Machine-learning estimates, not calculations

According to ML-estimated HSE06, a pair made of a Te substitutional on Si and a Si monovacancy in 4H-SiC has a binding energy (positive if they attract) (between neutral defects) of 3.52 eV.